Neural-network predictions for real and hypothetical materials

- BaCaCoF6 (P-31c): ML-r²SCAN+U splitting between the top valence band and the next same-spin band 0.001 eV
- Ag4US4 (C2/m): ML-r2SCAN splitting between the top valence band and the next same-spin band 0.168 eV